At the ML-r2SCAN+rVV10 level, Si₆₄H₂₈B₈ glass (2.323 g/cc) (remark: a learned potential made the glass) shows an elastic modulus (E) of 107 GPa. According to ML-r2SCAN+rVV10, amorphous Zn51Zr44Sn5 oxide (remark: a learned potential made the glass) has an elastic modulus (E) of 116 GPa. At the ML-r2SCAN+rVV10 level, (Al₂O₃)₀.₆₉₅(TeO₂)₀.₃₀₅ glass (remark: a learned potential made the glass) shows an elastic modulus (E) of 128 GPa. At the ML-r²SCAN level, amorphous Fe85B7P8 (remark: a learned potential made the glass; the modulus is about 15% above a fully relaxed glass's) shows an elastic modulus (E) of 150 GPa.